Machine-learning estimates, not calculations

1. IrGe(011)/TlBr(100) junction: surrogate r2SCAN+rVV10 (remark: this method failed a lab check: work of separation) interfacial work of separation 0.7 J/m2
2. Ca(100)/Hf3Si2(111) junction: surrogate r2SCAN+rVV10 interfacial work of separation 2 J/m2
3. Pm-3m PrCd(100) on Fm-3m Pd(110): surrogate r2SCAN+rVV10 interfacial work of separation 4.6 J/m2
4. PrPt2(111)/YSi(111) junction: surrogate r2SCAN+rVV10 interfacial work of separation 2.6 J/m2
5. Hf5Ge3(0001)/SrAgP(10-10) junction: surrogate r2SCAN+rVV10 (remark: this method failed a lab check: work of separation) interfacial work of separation 1.8 J/m2
6. Ni(111)/Na(100) junction: surrogate r2SCAN+rVV10 interfacial work of separation 1.4 J/m2
7. Ccce AuSn4(001) on P-3m1 CaI2(0001): surrogate r2SCAN+rVV10 (remark: this method failed a lab check: work of separation) interfacial work of separation 0.2 J/m2
8. Nb(110)/Bi2O3(010) stack: surrogate r2SCAN+rVV10 (remark: this method failed a lab check: a work of adhesion's change between two substrates) interfacial work of separation 2.1 J/m2